Estimates only: a machine-learned model predicted what each named method would give, and no value below is a calculation or measurement. Some random noise has been added.

The surrogate r2SCAN+rVV10 functional places the relaxed work of separation (impurity left on the energetically preferred surface) for the Sr(001)/Zr-ended ZrB2(0001) interface with H at 0.67 monolayer coverage (remark: this method has passed no lab check, and failed one on pairs that react) at 1.28 J/m^2.
The table lists the surrogate r2SCAN interfacial segregation energy for YTe on Si(111) with the F_i defect at the interface (remark: an idealized interface) as -3.42 eV.
The surrogate r2SCAN+rVV10 functional places the relaxed separation work (lower of the values for leaving the impurity on the film or on the substrate) for an interface holding Si at 0.23 monolayer coverage between Nb(110) and NbO(110) (remark: this method has passed no lab check, and failed one on pairs that react) at 3.7 J/m^2.
The value we adopt for the surrogate HSE06 binding energy (positive means attraction) for neutral pair from neutral constituents of a Sb substitutional on Si neighboring an interstitial O atom in zinc-blende SiGe (an ordered alloy) is 0.6 eV.
Within surrogate r2SCAN, the solute segregation energy (energy with the dopant at its preferred interface site less that with it in the semiconductor) for a single In atom replacing Ge at the Pt3Si/Ge(111) interface (remark: an idealized interface) comes to -0.73 eV.
System: a cluster of one Bi and three As substituted next to a vacancy in diamond-cubic germanium (Fd-3m); functional: surrogate HSE06; total association energy (energy released when the vacancy and all dopants come together, all species neutral): 6.41 eV.
